Estimates for ideal, clean interfaces

Ti2AlC(0001)/Cr3C2(001) by ML-predicted r2SCAN+rVV10 => W_sep 4.82 J m-2
Pb(111) coating on lithium niobate-structured LiTaO3(10−10) by ML-predicted r2SCAN+rVV10 (remark: this method failed a lab check: a work of adhesion's change between two substrates) => W_sep 0.51 J m-2